Estimates, from a fitted model

# ML-estimated Debye temperature [kelvin]; ML-estimated heat conductivity [W m⁻¹ K⁻¹]
Pd₀.₈₃Au₀.₁₇C₂, 326 20.7
Mn₂.₁₅Ir₅Si₀.₆B₁.₄, 300 9.5
InCu3 (P63/mmc), 273 106
Hf0.35Ta0.65, 183 18.3
GeIr₀.₂Rh₀.₈₈, 302 7.3
Ga₅Rh₂, 352 9.7
NaInCr₂O₈, 330 3.23
EuAgSn, 215 1.94
SrSb2Pt, 219 11.0
BaCaAsF, 272 1.96
LuPd₂In, 231 31.7
PrFe₀.₄Ru₀.₆AsO, 320 2.78
In₀.₂₄Sn₀.₇₆Te, 184 2.37
Rb6LiSb5, 139 0.65
Y₆Co₆C, 278 2.36
TeAg2P2, 195 1.61